| Compound | Symmetry | Theory | Hydrostatic bulk modulus [GPa] |
|---|---|---|---|
| Zn5P2IrPdS9 | #24 | ML-r2SCAN+rVV10 | 77 |
| Ca2Ni3ZnGa4 | #115 | ML-r2SCAN meta-GGA | 88 |
| BaSc2ZnInIr2 | #99 | ML-r2SCAN meta-GGA | 57 |
| C6H16Br6N4O4Pu | P-1 | ML-r2SCAN+rVV10 | 16 |
| Zr4FeRu | I422 | ML-r2SCAN meta-GGA | 118 |
| Sr2InNbO6 | #12 | ML-r2SCAN meta-GGA | 161 |
| HfZr2Rh2CuIn3 | #38 | ML-r2SCAN meta-GGA | 138 |
| LiPdPb2AuF10 | P4/nmm | ML-r2SCAN meta-GGA | 49 |